Surrogate-model predictions

Formula  Space group  System  Functional  Remark  Result
Si  Fd-3m  C migration by the interstitial mechanism, diamond-cubic, charge +2  estimated r2SCAN meta-GGA  -  migration barrier 0.77 eV
alpha-quartz SiO2  -  (K_Si–Cu_i) defect complex  surrogate HSE06 hybrid DFT  shallow levels aren't counted  transition level above valence band (0/-1) 2.64 eV
rock-salt MgO  -  (In_Mg–Li_i) defect complex  surrogate HSE06 hybrid DFT  -  binding energy (positive if they attract) (In_Mg(0) + Li_i(+1) + e⁻ → In_Mg–Li_i(0)) 0.47 eV
alpha-Al2O3  -  (Sn_Al–Ti_Al) defect complex  ML-estimated HSE06 hybrid DFT  -  binding energy (positive if they attract) (between neutral defects) 0.56 eV
wurtzite BeO  -  migration of the Ge interstitial, +4 charge state  ML-r2SCAN meta-GGA  -  migration barrier 2.93 eV
bixbyite Sc2O3  -  vacancy-mediated C diffusion on the O sublattice, neutral  surrogate r2SCAN meta-GGA  -  migration barrier 2 eV
hexagonal La2O3  -  (Be_La–F_O) defect complex  ML-HSE06 hybrid DFT  -  binding energy (positive if they attract) (Be_La(+1) + F_O(+1) → Be_La–F_O(+2)) 0.37 eV
polar orthorhombic HfO2  -  migration of the As interstitial, +1 charge state  surrogate r2SCAN meta-GGA  -  migration barrier 1.41 eV
C  Fd-3m  Be on C's site next to interstitial Mn  ML-estimated HSE06 hybrid DFT  shallow levels aren't counted  transition level above valence band (0/-1) 3.23 eV
wurtzite GaN  P63mc  (Br_N–In_Ga) defect complex  ML-HSE06 hybrid DFT  -  binding energy (positive if they attract) (Fermi level at the conduction band's bottom) 0.14 eV
h-BN  -  (V_N–Li_i) defect complex  ML-HSE06 hybrid DFT  -  binding energy (positive if they attract) (v_N(-1) + Li_i(-1) → v_N–Li_i(-2)) 2.42 eV
cubic BAs  F-43m  K on B's site next to N on As's site  ML-HSE06 hybrid DFT  -  binding energy (positive if they attract) (K_B(0) + N_As(0) → K_B–N_As(0)) 1.99 eV